{"formula": "film of hexagonal TaSi2(0001) on Nb2B(001) (I4/mcm)", "xc": "ML-r²SCAN+rVV10", "remark": "this method failed a lab check", "work of separation (WoS) [J/m²]": 5.3}